Estimates, from a fitted model

The ML-estimated lattice constant a of PbMo2O8 (P31m) is generally given as 7.65 Å.
The ML-estimated lattice constant a of Pd2Gd (Fd-3m) is generally given as 7.59 Å.
The ML-estimated lattice constant a of V2TiH2O6 (P-3m1) is generally given as 5.560 Å.
The ML-estimated lattice constant a of CaGeFe (P4/nmm) is generally given as 4.409 Å.